Estimated by a model fitted to DFT

compound & functional & remark & interface separation energy [J/m²] \\
\hline
cobalt monosilicide (100) (P2_13)/cuprous chromite (1-102) (R-3m) & ML-r2SCAN+rVV10 & this method failed a lab check: work of separation & 1.91 \\
Pbcn Mo2C(010) on P-3m1 Ti2O(10-10) & ML-r2SCAN+rVV10 & - & 5.27 \\
P4/mmm Sr2Nb5O9(001) on Pm-3m ScAl3(111) & ML-r2SCAN+rVV10 & - & 1.37 \\
LaCuO2(01-12) (R-3m)/calcium stannate (01-12) (R-3) & ML-r2SCAN+rVV10 & - & 1.1 \\
scandium digermanide (021) (Cmcm)/LaRh(010) (Cmcm) & ML-r2SCAN+rVV10 & - & 2.25 \\
scandium monogermanide (111) (Cmcm)/chrome carbide (001) (Pnma) & ML-r2SCAN+rVV10 & - & 3.43 \\
platinum(II) sulfide (101) (P4_2/mmc)/RbTbSe2(0001) (R-3m) & ML-r2SCAN+rVV10 & - & 0.41 \\
I-42d CuAlS2(110) on Pna21 LiB3O5(100) & ML-r2SCAN+rVV10 & - & 1.02 \\